# Values estimated by a neural network (not first-principles results)

When the (001) surface of BaMn2Al2Pb4O12 in C2 (from the bulk band edges) is calculated with ML-r2SCAN, the valence band maximum below the vacuum level is 4.3 eV.